Approximate values from a learned model (not simulated directly)

CeGa(310) surface in Cmcm, orthorhombic by ML-r²SCAN → work function 3.15 eV
B₂Nd₃Ni₁₃(213̄0) surface in P6/mmm, hexagonal by ML-r²SCAN → work function 3.70 eV
MoNi₃Pd₃ in P2/m, monoclinic by ML-r²SCAN → bulk modulus B0 207 GPa
C₁₄H₁₇N₃O₄S in P1̄, triclinic by ML-r2SCAN+rVV10 → valence-band hole effective mass 10.8 m0